Calculated results with some random noise added

Task: estimate the approximate DFT-HSE06 result for S replacing C adjacent to B replacing Si in 4H-SiC in #186.
Answer: E_b for Fermi level in the middle of the gap (positive = bound) 2.49 eV

Q: What does approximate DFT-HSE06 give for Be on Ga's site next to interstitial F in wurtzite GaN in P63mc (remark: Be_Ga–F_i(+1) can rearrange into a lower defect; Be_Ga–F_i can rearrange into a lower defect)?
A: The E(1+/0) - E_VBM is 0.39 eV.

Q: What does approximate DFT-HSE06 give for Zr on Hf's site next to a vacancy of Hf in monoclinic HfO2 in P21/c (remark: the host may rearrange around Zr_Hf–v_Hf(-1); the host may rearrange around v_Hf(-1))?
A: The E_b for Zr_Hf⁰ + V_Hf¹⁻ -> (Zr_Hf-V_Hf)¹⁻ (positive = bound) is -0.04 eV.

Task: estimate the approximate DFT-HSE06 result for B on Ge's site in α-quartz GeO2 in P3121 (remark: the host may rearrange around B_Ge(+1)).
Answer: E(1+/0) - E_VBM 0.46 eV

Task: estimate the approximate DFT-HSE06 result for B on Si's site next to Zr on Si's site in α-quartz SiO2 in P3221.
Answer: E_b for Fermi level in the middle of the gap (positive = bound) -0.04 eV

Task: estimate the approximate DFT-HSE06 result for Si replacing Al adjacent to N replacing O in rhombohedral LaAlO3 in #167.
Answer: E_b for neutral pair from neutral constituents (positive = bound) 4.2 eV

Task: estimate the approximate DFT-HSE06 result for Si on Hf's site next to Si on Hf's site in HfZrO4 in Pc (an ordered alloy) (remark: some electrons of Si_Hf–Si_Hf(-2) may be the host's own).
Answer: E_b for Si_Hf¹⁻ + Si_Hf¹⁻ -> (Si_Hf-Si_Hf)²⁻ (positive = bound) 0.83 eV

Task: estimate the approximate DFT-HSE06 result for W replacing In adjacent to Sn replacing Ga in InGaZnO4 in #10 (compositionally ordered alloy) (remark: Sn_Ga–W_In(+4) can rearrange into a lower defect; Sn_Ga–W_In(+4) may not be converged; Sn_Ga–W_In(+3) can rearrange into a lower defect).
Answer: E_CBM - E(4+/3+) 1.44 eV

Task: estimate the approximate DFT-HSE06 result for Li replacing Al adjacent to Ca replacing Al in wurtzite AlN in #186.
Answer: E_b for Ca_Al¹⁻ + Li_Al¹⁻ -> (Ca_Al-Li_Al)²⁻ (positive = bound) -0.18 eV

Q: What does approximate DFT-HSE06 give for Zn replacing Al adjacent to Y replacing Al in corundum (Al2O3)?
A: The E(1+/0) - E_VBM is 0.2 eV.

Task: estimate the approximate DFT-HSE06 result for a H interstitial adjacent to C replacing O in monoclinic ZrO2.
Answer: E_b for C_O⁰ + H_i¹⁺ -> (C_O-H_i)¹⁺ (positive = bound) 1.17 eV

Task: estimate the approximate DFT-HSE06 result for the Be vacancy adjacent to F replacing O in bromellite (BeO).
Answer: E(1-/3-) - E_VBM 9.52 eV